Surrogate-model predictions

At the surrogate HSE06 hybrid DFT level, Y_{La}-F_{i} in A-La2O3 shows a binding energy E_b for Y_{La}^× + F_{i}^× → (Y_{La}–F_{i})^× (energy released on pairing) of 0.19 eV.